Rough figures, taken from calculations and perturbed at random.

At the approximate r²SCAN level, the (−/2−) CTL above the VBM for C$_\text{S}$–Ti$_\text{Mo}$ in 2H-molybdenum disulfide (P6$_{3}$/mmc, No. 194) is 0.72 eV.
The short answer is that the approximate HSE (3−/4−) CTL above the VBM for Ge$_\text{Al}$–Mg$_\text{Al}$ in α-alumina (remark: some electrons of Ge_Al–Mg_Al(-3) may be the host's own; some electrons of Ge_Al–Mg_Al(-4) may be the host's own) is 8.09 eV.
Entry for N on O's site next to a vacancy of O in HfO2 (Pca21) (remark: a level of N_O–v_O may be missing): approximate HSE (−/3−) CTL above the VBM = 5.47 eV.
In the approximate HSE description of Cu on Ga's site next to Mg on Ga's site in zinc-blende GaAs (F-43m), the (−/2−) CTL above the VBM is about 0.59 eV.
Next is Si$_\text{B}$–Va$_\text{N}$ in h-boron nitride (P6$_{3}$/mmc, No. 194), where approximate HSE puts the (2+/+) CTL above the VBM at about 1.1 eV.
For reference, the approximate PBE0 (3+/2+) CTL above the VBM for C$_\text{O}$–N$_\text{O}$ in monoclinic zirconia (remark: a level of C_O–N_O may be missing) is about 3.2 eV.
Method: approximate r²SCAN; property: (0/−) CTL above the VBM; structure: Ga$_\text{Al}$–Mg$_\text{Al}$ in theta-alumina; value: 0.24 eV.
Evaluating the (−/2−) CTL above the VBM for Hf$_\text{Y}$–Zr$_\text{Y}$ in cubic yttrium oxide (remark: at or just beyond a band edge in HSE06) with approximate HSE gives 5.69 eV.
